Surrogate-model predictions

Calculations on substitutional Se on the O sublattice next to the O vacancy in monoclinic HfO2 with surrogate HSE06 yield a binding energy (positive if they attract) (Se_O(0) + v_O(0) → Se_O–v_O(0)) of 0.66 eV.

Calculations on C on Ga's site next to Lu on Ga's site in wurtzite GaN with ML-HSE06 yield a complex binding energy, C_Ga(+2) + Lu_Ga(0) → C_Ga–Lu_Ga(+2) of 0.74 eV.